The (331) surface of Fe2MnAu in Fm-3m was studied in ML-r2SCAN, where its electron work function equals 4.27 eV.